ML estimates.

Calculations on the (11-20) surface of NaTh2N3 (space group P63/mmc) with ML-DFT-r2SCAN yield an ionisation energy of 2.96 eV. Calculations on cubic Be$_{12}$Zn$_3$GeSe$_{16}$ (211) (space group I$\bar{4}$3m) with ML-DFT-PBEsol yield an ionisation energy of 5.29 eV.